Machine-learning estimates, not calculations

L12 VIr3 (110) on GaSe (0001) [P6_3/mmc]; ML-predicted r2SCAN+rVV10 (remark: this method failed a lab check: work of separation); ideal work of separation: 1.32 J m⁻²